Rough figures, taken from calculations and perturbed at random.

The E_seg relative to the bulk that approximate r²SCAN (VASP, unrelaxed, k points: 4) assigns to the P-on-Si defect in atomic layer 3 (site 1, next to 4 Si atoms) of the Si/amorphous Ti₀.₃₃Si₀.₆₇ junction, sample 3 is about -0.41 eV.
Result for N substituting for As at the In₀.₅Al₀.₅As/In₀.₅Ga₀.₅As(001) heterointerface (2D concentration of 0.72×10¹⁴ atoms per cm²), approximate r2SCAN level, E(solute at interface) − E(solute in bulk In₀.₅Al₀.₅As): -0.04 eV.
Approximate r2SCAN | Sb substituting for As at the In₀.₅Al₀.₅As/In₀.₅Ga₀.₅As(001) heterointerface (2D concentration of 0.72×10¹⁴ atoms per cm²) | E(solute at interface) − E(solute in bulk In₀.₅Ga₀.₅As) | about -0.01 eV
The entry for a Σ19(331) grain boundary in Co with N in hole 1, in a 2-fold cell records the approximate LDA (VASP, mesh ang: 32) per-defect segregation energy as about -0.06 eV.
The table lists the approximate r2SCAN impurity energy in bulk germanium relative to bulk silicon for the Cl interstitial at the interface between Ge and the Si(110) substrate (2D concentration of 1.59×10¹⁴ atoms per cm²) (remark: another sort of site lies lower) as -0.12 eV.
With the approximate HSE06 functional, the association energy (neutral pair from neutral constituents, positive means attraction) for a complex of a Si-on-In substitution and a Sn-on-In substitution in InP works out to about 0.65 eV.
Checked the approximate HSE06+SOC conduction band offset (GaAs₀.₃₇₅P₀.₆₂₅ relative to In₀.₂₅Ga₀.₇₅P) for the interface of InGaP (25% In) with GaAsP (62.5% P) grown on GaAs(001) and got 0.0 eV.
Approximate r2SCAN puts the energy of the lowest-lying structure found with net charge 0 and pair distance 5.45 Å, referenced to the closest pair for In on Si's site next to Sb on Si's site in diamond cubic Si (Fd-3m) at 0.29 eV.
Modelling a complex of a Mg-on-Hf substitution and a Ta-on-Hf substitution in HfZrO₄ (#7, ordered alloy phase) with approximate r2SCAN, one finds that the association energy (Mg_{Hf}[2-] + Ta_{Hf}[+] -> (Mg_{Hf}–Ta_{Hf})[-], positive means attraction) is 0.5 eV.
Modelling HfSiO₄ covered by crystalline Rh, interfacial oxygen 4.5 nm⁻² (remark: a learned potential made the glass; doubtful) with approximate r²SCAN with HSE06 band edges, one finds that the p-type SBH is 3.13 eV.
Applied to a complex of a C-on-O substitution and a Ti-on-Hf substitution in HfO₂ (#29), approximate PBE0 gives the association energy (C_{O}[2-] + Ti_{Hf}[2-] -> (C_{O}–Ti_{Hf})[4-], positive means attraction) as about -1.02 eV.
The approximate r2SCAN prediction for the vacancy formation energy (VFE) of vacancy-assisted diffusion of substitutional Re on Cu sites in Cu (remark: The lowest form has the vacancy as far from the guest as the definition allows, so they may repel, and be kept together only by the definition) is 0.97 eV.
Based on approximate r²SCAN (VASP, relaxed), the change in electron Schottky barrier height for the Se-on-Si defect in atomic layer 3 (site 4, next to 4 Si atoms) of the Si/amorphous Ti₀.₅₀Si₀.₅₀ junction, sample 14 is estimated at -0.29 eV.
Approximate HSE06 highest solute-jump saddle-point energy Esp for N migration by the vacancy mechanism in In2O3 (Ia-3, bixbyite, on O's site, paired with a vacancy of O, charge +1): 1.40 eV.
As for Si on Al's site next to Y on Al's site in α-Al2O3 (R-3c) (remark: Si_Al–Y_Al(-3) may not be converged; some electrons of Si_Al–Y_Al(-3) may be the host's own), the charge-state transition level (3-/-) referenced to the VBM with approximate HSE06 comes out at 7.57 eV.
When a complex of a Sc-on-Ga substitution and a Si-on-Ga substitution in GaN is treated with approximate HSE06, the association energy (neutral pair from neutral constituents, positive means attraction) is 0.87 eV.
Property: n-type SBH; system: the ZrH/ZnO(0001) interface (remark: this method failed its lab check); approximate r²SCAN with HSE06 band edges value: 0.24 eV.
For the E(solute at interface) − E(solute in bulk In₀.₅Ga₀.₅As) of the In₀.₅Al₀.₅As/In₀.₅Ga₀.₅As(001) heterojunction with an interfacial F interstitial (2D concentration of 1.44×10¹⁴ atoms per cm²), approximate r2SCAN yields about -0.70 eV.
